| Crystal | Symmetry | System | Theory | Remark | Result |
|---|---|---|---|---|---|
| trigonal SrZn2P2(0001) on orthorhombic La3TaO7(001) | - | - | ML-r2SCAN+rVV10 with HSE06 band edges | - | ΔEv (SrZn2P2 relative to La3TaO7) 2.7 eV |
| AlZnAu4Mg2 (10-10) | R-3m | - | an ML model of the study of adsorption in HSE06+D4 (starting from r2SCAN's structures) | - | H adsorption energy (HSE06+D4) -0.1 eV |
| melt-quenched amorphous GeAsS (atomic ratio Ge:As:S = 22:22:56) | - | - | ML-r2SCAN+rVV10 | a learned potential made the glass | mass per unit volume 3.1 g/cm3 |
| Sc2SiSe5 | Fddd | - | ML-r2SCAN+rVV10 | - | predicted band-gap energy 1.2 eV |
| Fe4MnNiO8 (100) | F-43m | - | ML-r2SCAN+U | - | ionization potential (IP) 5.2 eV |
| Nb8La3B6 (110) | Fmmm | - | ML-r2SCAN | - | workfunction 3.1 eV |
| melt-quenched amorphous Si–W–Sr–O–N (29 at.% Si, 5.6 at.% W, 2.6 at.% Sr, 33.9 at.% O and 28.9 at.% N) | - | - | ML-r2SCAN+rVV10 | a learned potential made the glass | formation energy per atom -2.0 eV atom⁻¹ |
| AuTiHf | P4/nmm | - | ML-r2SCAN | - | B0 142 GPa |
| Zn3Ca (0001) | R-3m | - | ML-r2SCAN | - | surface energy 0.9 J/m² |
| NiMg3Rb4Sb2H6 | P-1 | - | ML-r2SCAN+rVV10 | - | effective mass of holes 2.0 m_0 |
| In4La3Ge | I4/mcm | - | ML-r2SCAN | - | ρ(300 K) 174 μΩ cm |
| NpLiSbS4 | Imma | - | ML-r2SCAN+rVV10 and HSE06 | - | electronic dielectric constant 7.2 |
| PbHfxGe1−xO3 (x = 0.5)/potassium niobate heterojunction on a (001) SrTiO3 substrate | - | - | an ML model of a dielectric-dependent hybrid+SOC | this method failed a lab check | ΔEc (KNbO3 relative to PbHf0.5Ge0.5O3) -1.1 eV |
| face-centered cubic rhodium | - | dilute Ru impurity | ML-r2SCAN | - | dissolution energy from the elemental solute 0.1 eV |
| Sn4Se4S (301) | I4/m | - | ML-r2SCAN | - | surface energy 0.2 J/m² |
| ScLaOSe2 (001) | P4/nmm | from the bulk band edges | ML-r2SCAN+rVV10 | - | ionization potential (IP) 5.8 eV |
| Te3Cu2 (301) | I4/mmm | - | ML-RPBE | - | adsorption energy of atomic hydrogen at the GGA-RPBE level 0.3 eV |
| Ta3Bi/a-ZrO2 | - | - | ML-r2SCAN | a learned potential made the glass; this method failed a lab check | effective work function (EWF) 4.1 eV |
| AlZn7 | Fm-3m | - | ML-r2SCAN | - | B0 85 GPa |
| SnGe3O8 (011) | Immm | - | ML-r2SCAN | - | surface energy 1.1 J/m² |
| melt-quenched amorphous Si–Al–Ba–O (18.3 at.% Si, 16.5 at.% Al, 1.8 at.% Ba and 63.3 at.% O) | - | - | ML-r2SCAN | a learned potential made the glass | dielectric constant κ (static) 5.9 |
| V4GaNaK4O14 | P-4 | - | ML-r2SCAN+U | - | effective mass of holes 15 m_0 |
| CaNaBN2 (001) | I-4m2 | - | ML-r2SCAN | - | ionization potential (IP) 2.4 eV |
| In0.25Al0.4375Ga0.3125Sb/cadmium selenide heterojunction on a (001) GaAs0.375Sb0.625 substrate | - | - | ML-HSE06+SOC | this method failed a lab check | ΔEc (CdSe relative to In0.25Al0.4375Ga0.3125Sb) -1.0 eV |